Estimates for ideal, clean interfaces

estimated r2SCAN+rVV10 run on film of tetragonal Sn (100) on cubic TiRe (111) finished: work of separation = 3.58 J/m²
estimated r2SCAN+rVV10 run on film of hexagonal HfB2 (0001) on cubic Th (111) finished: work of separation = 4.56 J/m²